Ba1 Bi1 Ca3 Fe4 Sr3 [Pmc21] | ML-r²SCAN | density 4.07 g/cm3
Ag1 As1 O8 S2 [R-3] | ML-r²SCAN | density 4.20 g/cm3